Estimates for ideal, clean interfaces

1. trigonal CaCd2As2(0001)/cubic ThO2(111): ML-predicted r²SCAN+rVV10 work of separation 0.5 J m⁻²
2. monoclinic CoGe(001)/face-centered cubic Al(100): ML-predicted r²SCAN+rVV10 work of separation 3.5 J m⁻²